compound  symmetry  system  functional  remark  result
Ca2MnVO6  P21/c  -  ML-DFT (r2SCAN)  -  energy of formation -2.84 eV/atom
Cu3NbSe2S2  Cmm2  Cl atom occupying a S lattice site (ClS), under the most favorable growth conditions for the defect  ML-r²SCAN with HSE06 band edges  further charges may be stable  formation energy with Fermi level in mid gap 1.34 eV
largely disordered NiPb on amorphous HfO2 with 2 O/nm² between them  -  -  ML-DFT (r2SCAN)  a learned potential made the glass  unrelaxed work of separation 1.16 J/m²
Co2TeS3  R-3  -  ML-DFT (r2SCAN)  -  energy of formation -0.32 eV/atom
junction between InGaP (In fraction 0.5) and In0.0625Al0.1875Ga0.75As, coherently strained to (001)-oriented GaP  -  -  ML-HSE06+SOC  this method failed a lab check  hole barrier from the first layer into the second -0.44 eV
NaBeSi4PO12  F-43m  missing Be atom (VBe), under the most favorable growth conditions for the defect  ML-r²SCAN with HSE06 band edges  further charges may be stable  formation energy with Fermi level in mid gap 1.39 eV
amorphous SiBOxNy (Si:B = 70:30, O:N = 66:34)  -  -  ML-r²SCAN+rVV10  a learned potential made the glass  density 2.34 g/cm³
Sn3P4  P6_3/m  missing P atom (VP)  ML-DD-RSH-CAM  further charges may be stable  transition level above valence band (0/-1) 0.80 eV
Mo2C deposited on AlN(0001)  -  -  ML-DFT (r2SCAN)  -  interface energy 2.39 J/m²
RbVCuBr3Cl3  C2  -  ML-r²SCAN+U+rVV10  -  shear modulus 8.3 GPa
Sr2VIn3Ga2Sn2  P-1  -  ML-DFT (r2SCAN)  -  energy of formation -0.35 eV/atom
MgS  F-43m  As atom occupying a S lattice site (AsS)  ML-DD-RSH-CAM  further charges may be stable  transition level above valence band (+1/0) 2.00 eV